Rough figures, taken from calculations and perturbed at random

approximate HSE06 predicts that the Zr_Hf-V_O pair in polar orthorhombic HfO2 has a binding energy (positive if they attract) (Zr_Hf(0) + v_O(+1) → Zr_Hf–v_O(+1)) of -0.02 eV.
approximate HSE06 gives Si on C's site next to Ti on Si's site in 4H-SiC a reaction energy gain for Si_C(+1) + Ti_Si(0) + 2 h⁺ → Si_C–Ti_Si(+3) of 1.05 eV.